Calculated results with some random noise added

compound, symmetry, case, functional, remark, result
monoclinic HfO2, P21/c, In on Hf's site next to Mg on Hf's site, approximate HSE06, -, association energy for In_Hf(-1) + Mg_Hf(-2) → In_Hf–Mg_Hf(-3) -0.04 eV
α-Al2O3, -, nearest-neighbour configuration of C on the O sublattice and Zn substituting for Al, approximate HSE06, -, binding energy (positive if they attract) (between neutral defects) 2.59 eV
beta-Ga2O3, C2/m, Sn in place of one Ga atom beside a Ge atom occupying a Ga site, approximate HSE06, -, binding energy (positive if they attract) (between neutral defects) -0.33 eV
4H-SiC, -, C_i-N_i pair, approximate HSE06, N_i can rearrange into a lower defect, binding energy (positive if they attract) (C_i(+1) + N_i(0) → C_i–N_i(+1)) 4.9 eV